Approximate values from a learned model for possibly hypothetical materials.

Q: What does ML-DFT (r2SCAN) give for GeTa2O6 in R3m (temp. 300 K)?
A: The percentage of lattice thermal conductivity from wave-like tunnelling is 18.3.

Q: What does ML-DFT (r2SCAN) give for Ca3RhIr2In3 in P-62m?
A: The ε_2^inter(0.75 eV) is 45.3.

Q: What does ML-DFT (r2SCAN) give for MnCo3Rh12 in C2/m?
A: The energy of formation including the spin-orbit interaction is -0.03 eV/atom.

Task: estimate the ML-DFT (r2SCAN) result for CaHPO4 in P1.
Answer: Poisson coefficient 0.271

Q: What does ML-HSE06 + spin-orbit coupling give for the interface of Hg0.5625Zn0.125Mg0.3125Se0.625Te0.375 with AlGaSb (Al fraction 0.9375), coherently strained to (001)-oriented GaSb?
A: The predicted energy gap of Al0.9375Ga0.0625Sb is 1.45 eV.

Task: estimate the ML-DFT (r2SCAN) result for UAg2P2Ir5Pt11 in P4mm.
Answer: maximum ρλ over the transport axes 35.2 ×10⁻¹⁶ Ω m²

Q: What does ML-r2SCAN+rVV10 with HSE06 band edges give for RbDyS2(10-14) contacted by PdCoO2(0001) (remark: this method failed a lab check; 4f levels left out)?
A: The hole barrier height is 2.41 eV.

Q: What does ML-r2SCAN+U give for Bi3Fe5O12 in Ia-3d?
A: The shear sound velocity is 2.88 km/s.